Compound & Space group & Method & Electron effective mass [electron masses] \\
\hline
Ca2B3Mo2AsO12 & Pmmn & ML-r2SCAN+U & 6.7 \\
Sc$_3$H$_{34}$N$_5$F$_{28}$ & Pnma, #62 & ML-r2SCAN+rVV10 & 26.5 \\
Ba9Ra2Sc2O15 & C2 & ML-DFT (r2SCAN) & 1.87 \\
Cs3Na2SnP3 & Cmce & ML-r2SCAN+rVV10 & 0.54 \\
C$_{13}$H$_{15}$ClF$_4$N$_2$ & Cc, #9 & ML-r2SCAN+rVV10 & 6.9 \\
La2MgZrO6 & R-3 & ML-DFT (r2SCAN) & 3.5 \\
MnPo2F10 & C2 & ML-r2SCAN+rVV10 & 1.56 \\
Fr$_8$H$_{14}$Cl$_4$CuO$_4$S$_2$ & P$\bar{1}$, #2 & ML-r2SCAN+rVV10 & 7.7 \\
Ac2TeO5 & P21/c & ML-DFT (r2SCAN) & 1.56 \\
SrH$_{16}$C$_9$NO$_2$ & P1, #1 & ML-r2SCAN+rVV10 & 5.2 \\
RbY$_2$Cu$_3$S$_5$ & Cmcm, #63 & ML-DFT (r2SCAN) & 0.75 \\
CaYb$_2$MoO$_6$ & P1, #1 & ML-r2SCAN+U & 20.5 \\
monoclinic cesium bismuth uranium selenide Cs₃Bi₂USe₆ & C2/m, #12 & ML-r2SCAN+rVV10 & 0.53 \\
Rb$_2$KCsI$_4$ & P2/m, #10 & ML-r2SCAN+rVV10 & 0.36 \\
Pb$_2$LaCl$_2$F$_5$ & Fmmm, #69 & ML-r2SCAN+rVV10 & 0.71 \\
thallous selenite & Pban, #50 & ML-r2SCAN+rVV10 & 0.64 \\